Estimates from a network trained on simulations for known or invented materials (not calculations):

bilayer of SnCuP2S6 / ML-r2SCAN+rVV10 (remark: this method failed a lab check) / energy per unit area required to separate the layers: 0.259 J m-2
bilayer of AgSe2Cl / ML-r2SCAN+rVV10 (remark: this method failed a lab check) / energy per unit area required to separate the layers: 0.304 J m-2
bilayer of YCl3 / ML-r2SCAN+rVV10 (remark: this method failed a lab check) / energy per unit area required to separate the layers: 0.149 J m-2
bilayer of Ni2SbTe2 / ML-r2SCAN+rVV10 (remark: this method failed a lab check) / energy per unit area required to separate the layers: 0.423 J m-2
bilayer InS / ML-r2SCAN+rVV10 (remark: this method failed a lab check) / energy per unit area required to separate the layers: 0.244 J m-2
bilayer of Ba2CuO2Br2 / ML-r2SCAN+rVV10 (remark: this method failed a lab check) / energy per unit area required to separate the layers: 0.301 J m-2
bilayer HfTeSe4 / ML-r2SCAN+rVV10 (remark: this method failed a lab check) / energy per unit area required to separate the layers: 0.276 J m-2
bilayer Bi3Se4 / ML-r2SCAN+rVV10 (remark: this method failed a lab check) / energy per unit area required to separate the layers: 0.315 J m-2
bilayer of Sb2AgS4 / ML-r2SCAN+rVV10 (remark: this method failed a lab check) / energy per unit area required to separate the layers: 0.385 J m-2
bilayer of NbCoTe2 / ML-r2SCAN+rVV10 (remark: this method failed a lab check) / energy per unit area required to separate the layers: 0.372 J m-2
bilayer of InBiTe3 / ML-r2SCAN+rVV10 (remark: this method failed a lab check) / energy per unit area required to separate the layers: 0.290 J m-2
bilayer of YTlI / ML-r2SCAN+rVV10 (remark: this method failed a lab check) / energy per unit area required to separate the layers: 0.255 J m-2
bilayer of TiTe5 / ML-r2SCAN+rVV10 (remark: this method failed a lab check) / energy per unit area required to separate the layers: 0.291 J m-2
bilayer of SnBi2Se4 / ML-r2SCAN+rVV10 (remark: this method failed a lab check) / energy per unit area required to separate the layers: 0.297 J m-2
bilayer of MnPS3 / ML-r2SCAN+rVV10 (remark: this method failed a lab check) / energy per unit area required to separate the layers: 0.247 J m-2
bilayer of V2SeS2 / ML-r2SCAN+rVV10 (remark: this method failed a lab check) / energy per unit area required to separate the layers: 0.349 J m-2
bilayer of Mn3S4 / ML-r2SCAN+rVV10 (remark: this method failed a lab check) / energy per unit area required to separate the layers: 0.434 J m-2
bilayer of TaTe4I / ML-r2SCAN+rVV10 (remark: this method failed a lab check) / energy per unit area required to separate the layers: 0.289 J m-2
bilayer of InSiS3 / ML-r2SCAN+rVV10 (remark: this method failed a lab check) / energy per unit area required to separate the layers: 0.242 J m-2
bilayer CrGeTe3 / ML-r2SCAN+rVV10 (remark: this method failed a lab check) / energy per unit area required to separate the layers: 0.286 J m-2
bilayer of Pd2TlSe3 / ML-r2SCAN+rVV10 (remark: this method failed a lab check) / energy per unit area required to separate the layers: 0.526 J m-2
bilayer of NiGa2S4 / ML-r2SCAN+rVV10 (remark: this method failed a lab check) / energy per unit area required to separate the layers: 0.271 J m-2
bilayer of Bi2AsSe2 / ML-r2SCAN+rVV10 (remark: this method failed a lab check) / energy per unit area required to separate the layers: 0.343 J m-2
bilayer of Ga2Si4O11 / ML-r2SCAN+rVV10 (remark: this method failed a lab check) / energy per unit area required to separate the layers: 0.270 J m-2
bilayer of Nb2PdTe6 / ML-r2SCAN+rVV10 (remark: this method failed a lab check) / energy per unit area required to separate the layers: 0.360 J m-2
bilayer of CoMnS4 / ML-r2SCAN+rVV10 (remark: this method failed a lab check) / energy per unit area required to separate the layers: 0.448 J m-2
bilayer of As2S3 / ML-r2SCAN+rVV10 (remark: this method failed a lab check) / energy per unit area required to separate the layers: 0.261 J m-2
bilayer of NbClSe3 / ML-r2SCAN+rVV10 (remark: this method failed a lab check) / energy per unit area required to separate the layers: 0.271 J m-2
bilayer PdSeS / ML-r2SCAN+rVV10 (remark: this method failed a lab check) / energy per unit area required to separate the layers: 0.413 J m-2
bilayer of TaOF3 / ML-r2SCAN+rVV10 (remark: this method failed a lab check) / energy per unit area required to separate the layers: 0.387 J m-2
bilayer of NbRhS4 / ML-r2SCAN+rVV10 (remark: this method failed a lab check) / energy per unit area required to separate the layers: 0.343 J m-2
bilayer of LaCl(OH)2 / ML-r2SCAN+rVV10 (remark: this method failed a lab check) / energy per unit area required to separate the layers: 0.666 J m-2